{"compound": "PbHfO3/K0.5Na0.5Ta0.25Nb0.75O3 heterojunction grown on BaTiO3(001)", "method": "an ML model of a dielectric-dependent hybrid + spin-orbit coupling", "remark": "this method failed a lab check", "band offset VBM(PbHfO3) − VBM(K0.5Na0.5Ta0.25Nb0.75O3) [eV]": 0.73}
{"compound": "β-AlGaO3/β-Al0.25In0.25Ga1.5O3 on β-In0.5Ga1.5O3(010)", "method": "an ML model of a dielectric-dependent hybrid + spin-orbit coupling", "remark": "this method failed a lab check", "band offset VBM(β-AlGaO3) − VBM(β-Al0.25In0.25Ga1.5O3) [eV]": 0.00}
{"compound": "Ba0.5Pb0.5Hf0.75Ti0.25O3/KTaO3 heterojunction grown on CaZrO3(001)", "method": "an ML model of a dielectric-dependent hybrid + spin-orbit coupling", "remark": "this method failed a lab check", "band offset VBM(Ba0.5Pb0.5Hf0.75Ti0.25O3) − VBM(KTaO3) [eV]": 0.72}
{"compound": "PbTiO3/PbHf0.25Ti0.75O3 heterojunction grown on Ba0.5Sr0.5HfO3(001)", "method": "an ML model of a dielectric-dependent hybrid + spin-orbit coupling", "remark": "this method failed a lab check", "band offset VBM(PbTiO3) − VBM(PbHf0.25Ti0.75O3) [eV]": 0.14}
{"compound": "PbSnO3/LaSc0.75In0.25O3 on LaInO3(001)", "method": "an ML model of a dielectric-dependent hybrid + spin-orbit coupling", "remark": "this method failed a lab check", "band offset VBM(PbSnO3) − VBM(LaSc0.75In0.25O3) [eV]": 0.50}
{"compound": "KSbO3/Ba0.5Sr0.5Ti0.25Ge0.75O3 heterojunction grown on KTaO3(001)", "method": "an ML model of a dielectric-dependent hybrid + spin-orbit coupling", "remark": "this method failed a lab check", "band offset VBM(KSbO3) − VBM(Ba0.5Sr0.5Ti0.25Ge0.75O3) [eV]": -0.61}
{"compound": "La0.5Bi0.5Al0.75Sc0.25O3/NaSbO3 heterojunction grown on AgSbO3(001)", "method": "an ML model of a dielectric-dependent hybrid + spin-orbit coupling", "remark": "this method failed a lab check", "band offset VBM(La0.5Bi0.5Al0.75Sc0.25O3) − VBM(NaSbO3) [eV]": 1.13}
{"compound": "La0.5Bi0.5InO3/PbHfO3 heterojunction grown on PrScO3(001)", "method": "an ML model of a dielectric-dependent hybrid + spin-orbit coupling", "remark": "this method failed a lab check", "band offset VBM(La0.5Bi0.5InO3) − VBM(PbHfO3) [eV]": -0.11}
{"compound": "β-Al0.25In0.5Ga1.25O3/β-AlGaO3 heterojunction grown on β-Ga2O3(−201)", "method": "an ML model of a dielectric-dependent hybrid + spin-orbit coupling", "remark": "this method failed a lab check", "band offset VBM(β-Al0.25In0.5Ga1.25O3) − VBM(β-AlGaO3) [eV]": 0.55}
{"compound": "YInO3/SrSnO3 on LaScO3(001)", "method": "an ML model of a dielectric-dependent hybrid + spin-orbit coupling", "remark": "this method failed a lab check", "band offset VBM(YInO3) − VBM(SrSnO3) [eV]": 0.82}
{"compound": "β-Al1.25In0.5Ga0.25O3/β-Al0.75In0.25GaO3 heterojunction grown on β-Ga2O3(010)", "method": "an ML model of a dielectric-dependent hybrid + spin-orbit coupling", "remark": "this method failed a lab check", "band offset VBM(β-Al1.25In0.5Ga0.25O3) − VBM(β-Al0.75In0.25GaO3) [eV]": -0.16}
{"compound": "β-Al0.75Ga1.25O3/β-Al0.75In0.5Ga0.75O3 heterojunction grown on β-Al0.75Ga1.25O3(−201)", "method": "an ML model of a dielectric-dependent hybrid + spin-orbit coupling", "remark": "this method failed a lab check", "band offset VBM(β-Al0.75Ga1.25O3) − VBM(β-Al0.75In0.5Ga0.75O3) [eV]": -0.49}
{"compound": "β-Al1.5In0.5O3/β-AlIn0.5Ga0.5O3 heterojunction grown on β-Al0.5In0.25Ga1.25O3(010)", "method": "an ML model of a dielectric-dependent hybrid + spin-orbit coupling", "remark": "this method failed a lab check", "band offset VBM(β-Al1.5In0.5O3) − VBM(β-AlIn0.5Ga0.5O3) [eV]": -0.18}
{"compound": "KTaO3/CaHf0.5Ti0.5O3 heterojunction grown on KTaO3(001)", "method": "an ML model of a dielectric-dependent hybrid + spin-orbit coupling", "remark": "this method failed a lab check", "band offset VBM(KTaO3) − VBM(CaHf0.5Ti0.5O3) [eV]": 0.05}
{"compound": "PbTiO3/YScO3 heterojunction grown on PbHf0.5Ge0.5O3(001)", "method": "an ML model of a dielectric-dependent hybrid + spin-orbit coupling", "remark": "this method failed a lab check", "band offset VBM(PbTiO3) − VBM(YScO3) [eV]": 1.09}
{"compound": "Sr0.5Pb0.5HfO3/SrHfO3 heterojunction grown on LaInO3(001)", "method": "an ML model of a dielectric-dependent hybrid + spin-orbit coupling", "remark": "this method failed a lab check", "band offset VBM(Sr0.5Pb0.5HfO3) − VBM(SrHfO3) [eV]": 1.16}
{"compound": "LaGa0.75Sc0.25O3/LaAl0.5Sc0.5O3 heterojunction grown on SrTiO3(001)", "method": "an ML model of a dielectric-dependent hybrid + spin-orbit coupling", "remark": "this method failed a lab check", "band offset VBM(LaGa0.75Sc0.25O3) − VBM(LaAl0.5Sc0.5O3) [eV]": -0.02}
{"compound": "KTaO3/NaSbO3 heterojunction grown on Sr0.5Pb0.5Zr0.5Sn0.5O3(001)", "method": "an ML model of a dielectric-dependent hybrid + spin-orbit coupling", "remark": "this method failed a lab check", "band offset VBM(KTaO3) − VBM(NaSbO3) [eV]": 0.41}
{"compound": "NaSbO3/LaAl0.25Sc0.75O3 heterojunction grown on LaAl0.25Sc0.75O3(001)", "method": "an ML model of a dielectric-dependent hybrid + spin-orbit coupling", "remark": "this method failed a lab check", "band offset VBM(NaSbO3) − VBM(LaAl0.25Sc0.75O3) [eV]": -0.63}
{"compound": "Ba0.5Pb0.5ZrO3/Ba0.5Ca0.5SnO3 heterojunction grown on Sr0.5Ca0.5HfO3(001)", "method": "an ML model of a dielectric-dependent hybrid + spin-orbit coupling", "remark": "this method failed a lab check", "band offset VBM(Ba0.5Pb0.5ZrO3) − VBM(Ba0.5Ca0.5SnO3) [eV]": 1.32}
{"compound": "NaSbO3/NaTaO3 heterojunction grown on CaTiO3(001)", "method": "an ML model of a dielectric-dependent hybrid + spin-orbit coupling", "remark": "this method failed a lab check", "band offset VBM(NaSbO3) − VBM(NaTaO3) [eV]": -0.55}
{"compound": "PbTiO3/CaHf0.25Ti0.75O3 heterojunction grown on LSAT(001)", "method": "an ML model of a dielectric-dependent hybrid + spin-orbit coupling", "remark": "this method failed a lab check", "band offset VBM(PbTiO3) − VBM(CaHf0.25Ti0.75O3) [eV]": 1.43}
{"compound": "BaGeO3/NaSbO3 heterojunction grown on LaGaO3(001)", "method": "an ML model of a dielectric-dependent hybrid + spin-orbit coupling", "remark": "this method failed a lab check", "band offset VBM(BaGeO3) − VBM(NaSbO3) [eV]": 1.04}
{"compound": "Ba0.5Sr0.5HfO3/SrHfO3 heterojunction grown on SrZrO3(001)", "method": "an ML model of a dielectric-dependent hybrid + spin-orbit coupling", "remark": "this method failed a lab check", "band offset VBM(Ba0.5Sr0.5HfO3) − VBM(SrHfO3) [eV]": 0.05}